Surrogate-model predictions

{"compound": "rutile TiO2", "space_group": "#136", "system": "(Na_{i} + Fe_{i}) complex", "method": "ML-HSE06", "pairing energy (positive means attraction) for Fe_{i}[0] + Na_{i}[+1] → (Fe_{i}–Na_{i})[+1] [eV]": 0.09}
{"compound": "zinc-blende InP", "system": "(Na_{i} + Ta_{In}) complex", "method": "ML-estimated HSE06", "pairing energy (positive means attraction) for neutral defects [eV]": 0.16}
{"compound": "rutile SnO2", "space_group": "P42/mnm", "system": "Al on Sn's site next to Mg on Sn's site", "method": "estimated HSE06", "remark": "shallow levels aren't counted", "ε(−2/−3) − E_v [eV]": 2.05}
{"compound": "3C-SiC", "space_group": "#216", "system": "(Na_{i} + O_{C}) complex", "method": "ML-predicted HSE06", "pairing energy (positive means attraction) for O_{C}[+2] + Na_{i}[+1] → (O_{C}–Na_{i})[+3] [eV]": -1.01}